Estimates from a network trained on simulations for possibly hypothetical materials (not calculations)

Ge in Cu at 550 K by ML-DFT-r2SCAN → grain boundary segregation free energy -0.39 eV
Sn impurity in Cu at T = 450 K by ML-DFT-r2SCAN → grain boundary segregation free energy -0.63 eV
Ir impurity in Ni at T = 450 K by ML-DFT-r2SCAN → grain boundary segregation free energy -0.22 eV
Au impurity in Cu at T = 400 K by ML-DFT-r2SCAN → grain boundary segregation free energy -0.34 eV
As impurity in Cu at T = 800 K by ML-DFT-r2SCAN → grain boundary segregation free energy -0.58 eV
Au impurity in Cu at T = 550 K by ML-DFT-r2SCAN → grain boundary segregation free energy -0.33 eV
Ga impurity in Cu at T = 650 K by ML-DFT-r2SCAN → grain boundary segregation free energy -0.23 eV
Tc impurity in Ag at T = 450 K by ML-DFT-r2SCAN → grain boundary segregation free energy -0.04 eV